Properties predicted by machine learning for known or invented materials (not first-principles results)

Task: estimate the ML-r²SCAN+rVV10 result for the (001) surface of KTb2AgO4 in P2/m (remark: 4f levels left out).
Answer: IP 2.7 eV

Task: estimate the ML model of a dielectric-dependent hybrid with spin–orbit coupling result for PbTiO₃/CaSn₀.₅Ge₀.₅O₃, strained to SrTiO₃ (001) (remark: this method failed a lab check).
Answer: barrier height for holes going from PbTiO₃ to CaSn₀.₅Ge₀.₅O₃ 1.8 eV

Task: estimate the ML-HSE06 hybrid DFT result for Ag₂Ba₃S₄ in C2/m, No. 12.
Answer: ε∞ 5.3

Task: estimate the ML-r²SCAN+rVV10 result for Cs₂Se₃Y₂ in R3̄m, No. 166.
Answer: G-modulus 11 GPa

Task: estimate the ML-r2SCAN meta-GGA result for Sc5Sn3 on β-Ga2O3(001).
Answer: interfacial energy σ -3.9 J/m^2

Task: estimate the ML-r²SCAN+rVV10 result for the Bi–Sr antisite pair in BiCsSr₂ in R3̄m, No. 166 (charge: 0).
Answer: close anti-site pair energy 3.3 eV

Q: What does ML-r²SCAN+rVV10 give for a film of Pm3̄n Mo₃Si(100) on P4/nmm PaAs₂(001) (remark: this method failed a lab check)?
A: The work of interfacial separation is 2.8 J/m^2.

Q: What does ML-r²SCAN and r²SCAN+rVV10 give for C₂₆H₃₂N₄O₈Zn in P1̄, No. 2?
A: The low-frequency dielectric constant is 4.2.